Machine-learning estimates for possibly hypothetical materials

CaRh3ZnSn (P-6m2) was studied in ML-r2SCAN, where its lowest bare plasma energy over all polarisations equals 3.29 eV.

KGdTe2 (R-3m) was studied in ML-r2SCAN+rVV10, where its mh* (∥ c) equals 2.92 m0.

SrCa(LuO3)F (Cm) was studied in ML-r2SCAN, where its maximum longitudinal piezoelectric coefficient e33* equals 0.90 C m⁻².

Within ML-r2SCAN shifted to the HSE06 gap, BaMgMoO5 (Cc) is found to have a refractive index n (λ → ∞) of 2.02.

Within ML-r2SCAN, Ca3Bi (I-4) is found to have a C11 of 49 GPa.

MgCo2Cl6 (P42/mnm) was studied in ML-r2SCAN+U, where its C13 equals 24 GPa.

GaSb/In0.625Al0.1875Ga0.1875As0.4375Sb0.5625 on InP(001) was studied in ML-HSE06 with spin–orbit coupling, where its predicted bandgap of In0.625Al0.1875Ga0.1875As0.4375Sb0.5625 equals 0.521 eV.

Within ML-r2SCAN, Cu3CdF6 (P2_1/c) is found to have a Debye temperature (ΘD) of 248 K.

Within ML-r2SCAN, PtAu2 (P6/mmm) is found to have a reflectivity at 550 nm of 60.2 %.

Within ML-r2SCAN, MgPdIrO6 (P312) (calculated at 300 K) is found to have a κL along c of 7.1 W/m·K.

Within ML-r2SCAN, Sr3YMn2O8 (Amm2) is found to have an absolute value of the spin polarization at EF of 91.9 %.

Within ML-r2SCAN, CaMgZn2Ga2 (P-3m1) is found to have an unscreened free-electron (Drude) plasma energy of 5.55 eV.